According to ML-HSE06 + spin-orbit coupling, the interface of GaP0.875As0.125 with Cd0.125Hg0.875S0.9375Se0.0625 (substrate: In0.375Al0.3125Ga0.3125As(001)) (remark: this method failed a lab check) has a valence band offset of GaAs0.125P0.875 with respect to Cd0.125Hg0.875S0.9375Se0.0625 of 0.41 eV.

At the ML-HSE06 + spin-orbit coupling level, the interface of Ga0.25In0.75As with CdSe0.5625S0.4375 (substrate: In0.25Ga0.75As(110)) (remark: this method failed a lab check) shows a valence band offset of In0.75Ga0.25As with respect to CdS0.4375Se0.5625 of 1.06 eV.

According to ML-HSE06 + spin-orbit coupling, the interface of Ge0.3125Si0.6875 with Si0.65625Ge0.21875Sn0.125 (substrate: Si0.46875Ge0.53125(110)) (remark: this method failed a lab check) has a valence band offset of Si0.6875Ge0.3125 with respect to Si0.65625Ge0.21875Sn0.125 of -0.28 eV.

According to ML-HSE06 + spin-orbit coupling, GaAs0.0625Sb0.9375/In0.4375Ga0.5625Sb on GaAs0.125Sb0.875(001) (remark: this method failed a lab check) has a valence band offset of GaAs0.0625Sb0.9375 with respect to In0.4375Ga0.5625Sb of -0.21 eV.